Machine-learning estimates, not calculations

{"compound": "orthorhombic IrGe(011)/CrB-type TaB(111) stack", "method": "ML-r2SCAN+rVV10", "work of separation per unit area [J m-2]": 3.77}
{"compound": "hexagonal Co(101̄0)/orthorhombic PbCl₂(001) stack", "method": "ML-r2SCAN+rVV10", "remark": "this method failed a lab check: work of separation", "work of separation per unit area [J m-2]": 1.11}
{"compound": "orthorhombic FeAl₃Si₂(100)/hexagonal LiO(101̄0) stack", "method": "ML-r2SCAN+rVV10", "remark": "this method failed a lab check: work of separation", "work of separation per unit area [J m-2]": 0.95}
{"compound": "hexagonal Mg(0001)/L12 VRh₃(110) stack", "method": "ML-r2SCAN+rVV10", "work of separation per unit area [J m-2]": 3.48}
{"compound": "tetragonal CoPt(001)/orthorhombic Mo₂C(111) stack", "method": "ML-r2SCAN+rVV10", "work of separation per unit area [J m-2]": 4.37}
{"compound": "F-43m SiC(111)B on P-3m1 ZrS2(0001)", "method": "ML-r2SCAN+rVV10", "work of separation per unit area [J m-2]": 0.7}
{"compound": "TiSi₂(001) (Cmcm)/cubic Si(100) stack", "method": "ML-r2SCAN+rVV10", "remark": "this method failed a lab check: work of separation", "work of separation per unit area [J m-2]": 1.85}
{"compound": "Fm-3m LaS(100) on P-6m2 MoP(10-10)", "method": "ML-r2SCAN+rVV10", "work of separation per unit area [J m-2]": 2.35}
{"compound": "TiSi₂(001) (Cmcm)/tetragonal MnF₂(110) stack", "method": "ML-r2SCAN+rVV10", "remark": "this method failed a lab check: work of separation", "work of separation per unit area [J m-2]": 0.89}
{"compound": "P4/mmm TiAl(001) on R-3m PtCoO2(11-20)", "method": "ML-r2SCAN+rVV10", "work of separation per unit area [J m-2]": 4.94}
{"compound": "P213 PtAl(100) on Pnma BaCl2(100)", "method": "ML-r2SCAN+rVV10", "remark": "this method failed a lab check: work of separation", "work of separation per unit area [J m-2]": 0.63}
{"compound": "Ti(0001) coating on YB₂(101̄1)", "method": "ML-r2SCAN+rVV10", "remark": "this method has passed no lab check, and failed one on pairs that react", "interface separation energy [J m-2]": 3.48}
{"compound": "A15 Cr₃Si(110)/orthorhombic BaPd(010) stack", "method": "ML-r2SCAN+rVV10", "work of separation per unit area [J m-2]": 2.05}
{"compound": "Cmcm NiB(010) on P-3m1 SnSe2(0001)", "method": "ML-r2SCAN+rVV10", "remark": "this method failed a lab check: work of separation", "work of separation per unit area [J m-2]": 0.77}
{"compound": "rhombohedral Ba₃As₂O₈(0001)/columbite CaNb₂O₆(100) stack", "method": "ML-r2SCAN+rVV10", "work of separation per unit area [J m-2]": 1.4}
{"compound": "cubic LaS(100)/cubic GeTe(100) stack", "method": "ML-r2SCAN+rVV10", "remark": "this method failed a lab check: work of separation", "work of separation per unit area [J m-2]": 1.39}
{"compound": "C15 HfMo₂(111)/hexagonal ScB₂(101̄1) stack", "method": "ML-r2SCAN+rVV10", "work of separation per unit area [J m-2]": 4.48}
{"compound": "cubic LuMg(100)/tetragonal WO₃(001) stack", "method": "ML-r2SCAN+rVV10", "remark": "this method failed a lab check: work of separation", "work of separation per unit area [J m-2]": 4.5}
{"compound": "cubic CoSi₂(111)/monoclinic Cu₂SiSe₃(010) stack", "method": "ML-r2SCAN+rVV10", "remark": "this method failed a lab check: work of separation", "work of separation per unit area [J m-2]": 1.23}
{"compound": "hexagonal WSe₂(0001)/rhombohedral RbSmO₂(101̄4) stack", "method": "ML-r2SCAN+rVV10", "work of separation per unit area [J m-2]": 0.42}
{"compound": "Rh(111) coating on ZrN(110)", "method": "ML-r2SCAN+rVV10", "remark": "this method has passed no lab check, and failed one on pairs that react", "interface separation energy [J m-2]": 4.14}
{"compound": "fcc Pd(111)/trigonal CaCd₂Sb₂(101̄1) stack", "method": "ML-r2SCAN+rVV10", "remark": "this method failed a lab check: work of separation", "work of separation per unit area [J m-2]": 2.32}
{"compound": "MoSi2-type TaNi₂(110)/hexagonal PtSb(101̄1) stack", "method": "ML-r2SCAN+rVV10", "work of separation per unit area [J m-2]": 3.18}
{"compound": "trigonal Ta₂C(011̄1)/cubic VH₂(111) stack", "method": "ML-r2SCAN+rVV10", "work of separation per unit area [J m-2]": 3.1}
{"compound": "cubic HfRu(110)/trirutile ZnSb₂O₆(100) stack", "method": "ML-r2SCAN+rVV10", "remark": "this method failed a lab check: work of separation", "work of separation per unit area [J m-2]": 4.65}
{"compound": "hexagonal Zn(101̄0)/tetragonal CuBSe₂(101) stack", "method": "ML-r2SCAN+rVV10", "remark": "this method failed a lab check: work of separation", "work of separation per unit area [J m-2]": 1.12}
{"compound": "Ag(111) on B-ended ScB2(11−21) (aluminium diboride structure)", "method": "ML-r2SCAN+rVV10", "remark": "this method has passed no lab check, and failed one on pairs that react", "interface separation energy [J m-2]": 2.28}
{"compound": "orthorhombic NiGe(101)/rhombohedral RbTmO₂(101̄4) stack", "method": "ML-r2SCAN+rVV10", "remark": "this method failed a lab check: work of separation", "work of separation per unit area [J m-2]": 1.48}
{"compound": "tetragonal ZnF₂(110)/cubic BaF₂(110) stack", "method": "ML-r2SCAN+rVV10", "work of separation per unit area [J m-2]": 0.53}
{"compound": "P63mc CdS(10-10) on P63/m LaBr3(10-10)", "method": "ML-r2SCAN+rVV10", "work of separation per unit area [J m-2]": 0.26}
{"compound": "P6/mmm BaAg5(11-21) on Pnma Ni2Ge(100)", "method": "ML-r2SCAN+rVV10", "work of separation per unit area [J m-2]": 2}
{"compound": "P42/mnm CrO2(100) on I4/mmm MoSi2(001)", "method": "ML-r2SCAN+rVV10", "work of separation per unit area [J m-2]": 2.78}